compound, functional, Schottky barrier Φ_n [eV]
Co(0001) bonded to K-terminated KMgF3(001) (cubic perovskite type), ML-r²SCAN+rVV10 with HSE06 band edges, 5.7
Rh(111) bonded to Si-terminated La2SiO5(010) (X1 oxyorthosilicate type), ML-r²SCAN+rVV10 with HSE06 band edges, 2.7
Al(111) bonded to Al2SiO5(001) (andalusite type), ML-r²SCAN+rVV10 with HSE06 band edges, 2.9
Pd(001) bonded to BaO-terminated BaSnO3(001) (cubic perovskite type), ML-r²SCAN+rVV10 with HSE06 band edges, 0.3
W(110) bonded to Pb-terminated PbTiO3(100) (tetragonal perovskite type), ML-r²SCAN+rVV10 with HSE06 band edges, 0.7
Cu(111) bonded to CaO(110) (rock salt type), ML-r²SCAN+rVV10 with HSE06 band edges, 2.3
Bi(0001) on SrO(001) (rock salt structure), ML-r²SCAN+rVV10 with HSE06 band edges, 3.2
Ir(111) bonded to NaCl(001) (rock salt type), ML-r²SCAN+rVV10 with HSE06 band edges, 3.6
Cu(001) bonded to LaScO3(001) (orthorhombic perovskite type), ML-r²SCAN+rVV10 with HSE06 band edges, 2.3
Rh(111) bonded to Sc2O3(110) (bixbyite type), ML-r²SCAN+rVV10 with HSE06 band edges, 2.7
W(110) on PbO(001) (litharge structure), ML-r²SCAN+rVV10 with HSE06 band edges, 0.6
Ru(0001) bonded to YAlO3(100) (orthorhombic perovskite type), ML-r²SCAN+rVV10 with HSE06 band edges, 3.4
Bi(0001) bonded to La2SiO5(−101) (X1 oxyorthosilicate type), ML-r²SCAN+rVV10 with HSE06 band edges, 3.3
Cu(111) on MgO(110) (rock salt structure), ML-r²SCAN+rVV10 with HSE06 band edges, 3.1
Pt(001) bonded to Na2O(111) (antifluorite type), ML-r²SCAN+rVV10 with HSE06 band edges, 2.6
Mo(110) on SnO2(100) (rutile structure), ML-r²SCAN+rVV10 with HSE06 band edges, -0.5